Estimates for ideal, clean interfaces

1. film of InBO3(10-11) on ScNbO4(010): ML-r²SCAN+rVV10 work of separation 1.35 J/m²
2. film of MoC(10-11) on Ca(111): ML-r²SCAN+rVV10 work of separation 2.25 J/m²
3. film of BAs(111)B on rhombohedral InSe(0001): ML-r²SCAN+rVV10 work of separation 0.34 J/m²
4. film of CsGeI3(11-20) on MgO(100): ML-r²SCAN+rVV10 work of separation 0.2 J/m²
5. film of Mg(10-11) on tetragonal MoO2(101): ML-r²SCAN+rVV10 work of separation 2.05 J/m²
6. I4/mcm Ta2Si(211) on I4/mcm Ta2Ni(211): ML-r²SCAN+rVV10 work of separation 5.09 J/m²
7. film of CsBr(100) on AlO2H(100): ML-r²SCAN+rVV10 work of separation 0.39 J/m²
8. Fm-3m TiN(100) on I4/mcm Fe2B(211): ML-r²SCAN+rVV10 work of separation 2.3 J/m²
9. Pca21 CoAsS(010) on P-4m2 Ga2AsP(001) [zincblende (100)]: ML-r²SCAN+rVV10 work of separation 1.13 J/m²
10. film of SrCl2(111) on Ag2BaSnSe4(010): ML-r²SCAN+rVV10 work of separation 0.22 J/m²
11. La(001) on top of TaN-terminated ε-Fe2N-structured Ta2N(11−21): ML-r²SCAN+rVV10 (remark: this method has passed no lab check, and failed one on pairs that react) work of separation 2.52 J/m²
12. film of Nb2AlC(0001) on ZrIr3(111): ML-r²SCAN+rVV10 work of separation 5.45 J/m²